Surrogate-model predictions

Within ML-predicted r²SCAN+rVV10, a Hf3AlN(001) (Cmcm)/MoSe2(0001) (P63/mmc) junction (remark: this method failed a lab check: work of separation) is found to have a work per unit area to separate the interface into two free surfaces of 1.32 J m-2.
Ce(001)/Si2N2O(010) was studied in ML-predicted r²SCAN+rVV10 (remark: this method failed its lab check), where its reversible work per unit area to separate the interface into two free surfaces equals 2.68 J m-2.
a Mn5Ge3(10-10) (P63/mcm)/BiVO4(010) (C2/c) junction was studied in ML-predicted r²SCAN+rVV10 (remark: this method failed a lab check: work of separation), where its work per unit area to separate the interface into two free surfaces equals 1.21 J m-2.
Within ML-predicted r²SCAN+rVV10, P63/mmc Zr3Al3C5(0001) on Pm-3m LaCd(110) is found to have a work per unit area to separate the interface into two free surfaces of 2.11 J m-2.
Within ML-predicted r²SCAN+rVV10, a Li(110) (Im-3m)/NiSb(10-10) (P63/mmc) junction is found to have a work per unit area to separate the interface into two free surfaces of 1.94 J m-2.
Within ML-predicted r²SCAN+rVV10, a Ru7B3(10-10) (P63mc)/YZn(100) (Pm-3m) junction is found to have a work per unit area to separate the interface into two free surfaces of 4.57 J m-2.
Pm-3m BaZrO3(100) on P63/mmc YSF(10-10) was studied in ML-predicted r²SCAN+rVV10, where its work per unit area to separate the interface into two free surfaces equals 0.6 J m-2.
a CuAl2(211) (I4/mcm)/In(101) (I4/mmm) junction was studied in ML-predicted r²SCAN+rVV10, where its work per unit area to separate the interface into two free surfaces equals 1.46 J m-2.
Within ML-predicted r²SCAN+rVV10, Be(0001)/HfN(110) (remark: this method has passed no lab check, and failed one on pairs that react) is found to have a reversible work per unit area to separate the interface into two free surfaces of 2.89 J m-2.
Within ML-predicted r²SCAN+rVV10, P4/mbm YB4(100) on P2/c GdTaO4(010) (remark: this method failed a lab check: work of separation) is found to have a work per unit area to separate the interface into two free surfaces of 1.35 J m-2.
Fm-3m LuS(100) on Fm-3m Co2FeAl(100) was studied in ML-predicted r²SCAN+rVV10, where its work per unit area to separate the interface into two free surfaces equals 2.45 J m-2.
a MoO2(100) (P42/mnm)/Y3GaO6(110) (Cmc21) junction was studied in ML-predicted r²SCAN+rVV10 (remark: this method failed a lab check: work of separation), where its work per unit area to separate the interface into two free surfaces equals 0.99 J m-2.
Pm-3m PrCd(110) on P42/nmc Nb4O5(100) was studied in ML-predicted r²SCAN+rVV10, where its work per unit area to separate the interface into two free surfaces equals 2.65 J m-2.
Within ML-predicted r²SCAN+rVV10, P63/mmc Hf(10-11) on Fm-3m CoSi2(111) is found to have a work per unit area to separate the interface into two free surfaces of 4.01 J m-2.
Within ML-predicted r²SCAN+rVV10, a CuAl2(110) (I4/mcm)/NiF2(101) (P42/mnm) junction (remark: this method failed a lab check: work of separation) is found to have a work per unit area to separate the interface into two free surfaces of 1.02 J m-2.
Within ML-predicted r²SCAN+rVV10, a Co2FeSi(110) (Fm-3m)/NbGe2(10-10) (P6222) junction is found to have a work per unit area to separate the interface into two free surfaces of 3.65 J m-2.
an Al(100) (Fm-3m)/SrCN2(01-12) (R-3m) junction was studied in ML-predicted r²SCAN+rVV10 (remark: this method failed a lab check: work of separation), where its work per unit area to separate the interface into two free surfaces equals 0.52 J m-2.
a CuS(0001) (P63/mmc)/TaO2(100) (P42/mnm) junction was studied in ML-predicted r²SCAN+rVV10, where its work per unit area to separate the interface into two free surfaces equals 0.56 J m-2.
Within ML-predicted r²SCAN+rVV10, Pm-3m ZrRh3(110) on F-43m LiZnN(110) (remark: this method failed a lab check: work of separation) is found to have a work per unit area to separate the interface into two free surfaces of 2.5 J m-2.
Within ML-predicted r²SCAN+rVV10, Be(0001)/Nb2O5(100) (remark: this method failed a lab check: a work of adhesion's change between two substrates) is found to have a reversible work per unit area to separate the interface into two free surfaces of 1.23 J m-2.
a TiSi2(001) (Fddd)/C(0001) (P63/mmc) junction was studied in ML-predicted r²SCAN+rVV10, where its work per unit area to separate the interface into two free surfaces equals 0.38 J m-2.
Ru(0001)/B-terminated Ta2B(001) was studied in ML-predicted r²SCAN+rVV10 (remark: this method has passed no lab check, and failed one on pairs that react), where its reversible work per unit area to separate the interface into two free surfaces equals 5.47 J m-2.
P-3m1 Sb2Te(0001) on P63/mmc SrAgP(10-12) was studied in ML-predicted r²SCAN+rVV10 (remark: this method failed a lab check: work of separation), where its work per unit area to separate the interface into two free surfaces equals 0.72 J m-2.
a SrPd5(10-10) (P6/mmm)/RbSmSe2(10-11) (R-3m) junction was studied in ML-predicted r²SCAN+rVV10 (remark: this method failed a lab check: work of separation), where its work per unit area to separate the interface into two free surfaces equals 1.18 J m-2.
Within ML-predicted r²SCAN+rVV10, a W(100) (Pm-3n)/Mg(0001) (P63/mmc) junction is found to have a work per unit area to separate the interface into two free surfaces of 2.91 J m-2.
Within ML-predicted r²SCAN+rVV10, Fm-3m TaN(100) on Pm-3n W(100) is found to have a work per unit area to separate the interface into two free surfaces of 4.66 J m-2.
Within ML-predicted r²SCAN+rVV10, a Pr2O2Te(103) (I4/mmm)/AlInAs2(112) (P-4m2) [zincblende (110)] junction is found to have a work per unit area to separate the interface into two free surfaces of 0.79 J m-2.
Within ML-predicted r²SCAN+rVV10, a Co2FeAl(100) (Fm-3m)/LaOF(001) (P4/nmm) junction (remark: this method failed a lab check: work of separation) is found to have a work per unit area to separate the interface into two free surfaces of 1.14 J m-2.
Within ML-predicted r²SCAN+rVV10, a Ga2Te5(101) (I4/m)/CuGaSe2(110) (I-42d) junction is found to have a work per unit area to separate the interface into two free surfaces of 0.72 J m-2.
Within ML-predicted r²SCAN+rVV10, a SrPd2(110) (Fd-3m)/ZrGe2(021) (Cmcm) junction is found to have a work per unit area to separate the interface into two free surfaces of 2.48 J m-2.
Within ML-predicted r²SCAN+rVV10, Os(0001)/PdSi(011) (remark: this method has passed no lab check, and failed one on pairs that react) is found to have a reversible work per unit area to separate the interface into two free surfaces of 3.75 J m-2.
Within ML-predicted r²SCAN+rVV10, a HfO2(001) (Pbca)/YN(100) (Fm-3m) junction is found to have a work per unit area to separate the interface into two free surfaces of 1.86 J m-2.